Estimates, from a fitted model

Columns: ML-estimated band gap energy [eV]; ML-estimated melting temperature T_m [K]
magnesium ruthenium lead oxide (MgRuPb2O6) = 0.76 1400
lanthanum iron manganese oxide (La0.96Fe0.3Mn0.7O3) = 1.11 1900
Tl3Ta0.1Nb0.9S4 = 2.13 930
rhombohedral Tl3SbO3 (#160) = 2.13 760
hexagonal potassium nickel bromide (KNiBr3) (#194) = 2.60 910
ZnPdI4O12 = 1.91 700
Hf2N2Se0.85O0.15 = 2.70 2500
Si0.05O0.95 = 3.45 260